| crystal | symmetry | system | theory | result |
|---|---|---|---|---|
| monoclinic LuZnBiO$_2$F$_4$ | C2, monoclinic | at 300 kelvin | ML-r2SCAN+rVV10 | monoisotopic lattice thermal conductivity 2.07 W/m·K |
| monoclinic SrPd(SeO$_3$)$_2$ | C2/c, monoclinic | at 300 kelvin | ML-DFT (r2SCAN) | monoisotopic lattice thermal conductivity 2.37 W/m·K |
| monoclinic TmZrO$_4$ | C2/c, monoclinic | - | ML-DFT (r2SCAN) | directionally averaged lattice thermal conductivity κ$_l$ at room temperature for a monoisotopic composition (Peierls–Boltzmann equation, r2SCAN) 6.6 W/m·K |
| Ga2SnTe | I-42d | - | ML-DFT (r2SCAN) | directionally averaged lattice thermal conductivity κ$_l$ at room temperature for a monoisotopic composition (Peierls–Boltzmann equation, r2SCAN) 9.0 W/m·K |
| InSBr | P-6 | temperature: 300 | ML-r2SCAN+rVV10 | directionally averaged lattice thermal conductivity κ$_l$ at room temperature for a monoisotopic composition (Peierls–Boltzmann equation, r2SCAN) 1.84 W/m·K |
| orthorhombic Sr$_3$AlP$_3$ | Cmce, orthorhombic | at 300 kelvin | ML-DFT (r2SCAN) | monoisotopic lattice thermal conductivity 2.30 W/m·K |
| BaZnO2 | Pnma | - | ML-DFT (r2SCAN) | directionally averaged lattice thermal conductivity κ$_l$ at room temperature for a monoisotopic composition (Peierls–Boltzmann equation, r2SCAN) 3.7 W/m·K |
| trigonal NdTiSbO$_6$ | P$\bar{3}$1c, trigonal | at 300 kelvin | ML-DFT (r2SCAN) | monoisotopic lattice thermal conductivity 5.9 W/m·K |
| orthorhombic Na$_2$KGaAs$_2$ | Cmce, orthorhombic | at 300 kelvin | ML-DFT (r2SCAN) | monoisotopic lattice thermal conductivity 1.42 W/m·K |
| tetragonal AgHg$_2$YTe$_4$ | I$\bar{4}$2m, tetragonal | - | ML-DFT (r2SCAN) | directionally averaged lattice thermal conductivity κ$_l$ at room temperature for a monoisotopic composition (Peierls–Boltzmann equation, r2SCAN) 0.39 W/m·K |
| monoclinic Al$_2$WO$_5$ | C2/m, monoclinic | at 300 kelvin | ML-DFT (r2SCAN) | monoisotopic lattice thermal conductivity 20.8 W/m·K |
| TlIn5S6 | P21/m | temperature: 300 | ML-DFT (r2SCAN) | directionally averaged lattice thermal conductivity κ$_l$ at room temperature for a monoisotopic composition (Peierls–Boltzmann equation, r2SCAN) 0.64 W/m·K |